InS (indium monosulfide) in Pnnm, nitrogen atom occupying a sulfur lattice site, in the growth that favours it most; ML-r2SCAN with HSE06 band edges (remark: further charges may be stable); formation energy for EF in the middle of the band gap: 2.38 eV
Sr3Au2Ge4 in P2_1/c; ML-r2SCAN; bulk modulus: 57 GPa
LaAcBeS4 in Imma, Fe on Be's site; ML-r2SCAN with HSE06 band edges (remark: further charges may be stable); (+/0) charge transition level above the VBM: 1.03 eV
WC (tungsten carbide) in P-6m2, (10-10) face; ML-LDA; surface energy γ: 3.75 J/m²
FeIn2Se3S in Pc; ML-r2SCAN+rVV10; elastic shear modulus: 16.1 GPa
RbDySeS in P2_1; ML-r2SCAN+rVV10; elastic shear modulus: 26.5 GPa
HfGeF8 in Pbcm; ML-r2SCAN; hole effective mass mp*: 10.7 m_e
ordered In0.875Al0.125P in P-42m; ML-r2SCAN+rVV10; bulk modulus: 73 GPa